CaSrAg (space group I4mm) by ML-DFT (r2SCAN) -> unscreened plasma frequency 4.47 eV
BiNb2O7 (space group P6_3/mmc) by ML-r2SCAN+rVV10, from the Fermi surface -> direction-averaged plasma frequency 2.01 eV
Y3AgBi3 (space group Pmmn) by ML-DFT (r2SCAN) -> unscreened plasma frequency 2.41 eV
Sr3Pd4Sn4 (space group C2/m) by ML-DFT (r2SCAN) -> unscreened plasma frequency 3.71 eV
Pu2AgBi2Se6 (space group Imm2) by ML-DFT (r2SCAN) -> unscreened plasma frequency 0.73 eV
MgAlZn4GaSnAu8 (space group R-3m) by ML-DFT (r2SCAN) -> unscreened plasma frequency 7.18 eV
CaCu2Ga2 (space group I4/mmm) by ML-DFT (r2SCAN) -> unscreened plasma frequency 6.57 eV
CaPt2Zn3 (space group P6/mmm) by ML-DFT (r2SCAN) -> unscreened plasma frequency 5.86 eV
Hf2PdIn6Si4 (space group R-3m) by ML-DFT (r2SCAN) -> unscreened plasma frequency 4.09 eV
Sn5AsTe4 (space group I4/mmm) by ML-r2SCAN+rVV10 -> unscreened plasma frequency 3.58 eV
Ni2Pt2N (space group P-6m2) by ML-DFT (r2SCAN) -> unscreened plasma frequency 4.80 eV
V3W5 (space group R-3m) by ML-DFT (r2SCAN) -> unscreened plasma frequency 6.40 eV